A fitted model's guesses (not first-principles results)

Calculations on TiAlS3 in R-3 with ML-HSE06 yield an estimated energy band gap of 1.25 eV.